Rough figures, taken from calculations and perturbed at random

We ran approximate HSE06 on the Ga_Si-P_C complex in 4H-SiC (remark: at or just beyond a band edge in HSE06) and found that its ε(+1/0) − E_V is 0.17 eV.
When a V_O vacancy in monoclinic HfO2 in P21/c is calculated with approximate HSE06, the -1/-2 level, VBM-referenced is 5.91 eV.